Compound, Space group, Method, Static permittivity
Sc₃Al₂In₃HgSe₁₃, P1̄, ML-r2SCAN, 15
C₈H₁₃NO₃S, P2₁, ML-r²SCAN+rVV10 and HSE06, 3.6
TiCu₄Po₄, P4̄3m, ML-r2SCAN, 14
calcium copper nitride (CaCuN), C2/c, ML-r2SCAN, 15
MgTl₇Cu₅As₄O₁₇, Pm, ML-r2SCAN, 20
scandium molybdenum oxide (Sc₂Mo₃O₁₂), C2/c, ML-r2SCAN, 14
manganese tin oxide (MnSnO₃), Imma, ML-r2SCAN, 17
MgCd3O4, Amm2, ML-HSEsol, 9
zinc cobalt fluoride (ZnCoF₅), P2₁/c, ML-r²SCAN+U and HSE06, 8
C₁₅H₁₀Cl₂N₂O₂, P1̄, ML-r²SCAN and r²SCAN+rVV10, 4.2
InGa6BiB8O24, P-1, ML-r2SCAN, 13
LiCr₂SiO₄F, I4/mcm, ML-r2SCAN, 10